Estimates, from a fitted model

Columns: ML-estimated linear coefficient of thermal expansion [10⁻⁶/K]; ML-estimated thermal conductivity [W m⁻¹ K⁻¹]
KLiSe$_{2}$Zn, 24, 1.65
Cr$_{4}$Cu$_{12}$S$_{13}$, 13, 1.30
Al5AgS8, 9, 2.33
Ba5MnAs2O11, 13, 1.54
Mo$_{3}$Al$_{2}$, 8, 17.7
FeAs$_{0.96}$Ge$_{0.04}$S, 10, 10.2
Sc$_{2.98}$Tb$_{0.02}$O$_{4}$, 10, 17.0
CdAsO$_{3}$F [No. 14], 10, 2.84
Ga(FeB)2, 14, 16.3
Zr$_{2}$SSc, 10, 17.0
SnFe(YO$_{3}$)$_{2}$, 8, 3.41
Zr$_{0.9}$Sc$_{0.1}$O$_{1.9174}$, 8, 3.43
Se6Cl2O11 [Cmcm], 27, 2.00
Ti$_{2}$CuWO$_{8}$, 7.7, 2.90
Na$_{2}$CdCr$_{2}$O$_{8}$, 19, 2.10
SrGa$_{2}$P$_{4}$, 11, 2.83
Mo$_{1.7}$Pt$_{0.3}$, 6.9, 16.0
FePt2F6, 11, 3.98
Sr$_{2}$LaTaO$_{6}$, 9, 1.85
Be$_{2}$NbN$_{3}$, 7.1, 10.8
Er$_{0.82}$Mn$_{1.18}$O$_{3}$, 8, 3.00
P$_{2}$Se$_{8}$O$_{11}$, 24, 2.41
Pb$_{2}$PdO$_{3}$ [No. 71], 13, 2.84
Mg$_{3.2108}$Cd$_{0.2792}$Y$_{0.01}$Sb$_{2}$ [No. 164], 21, 1.40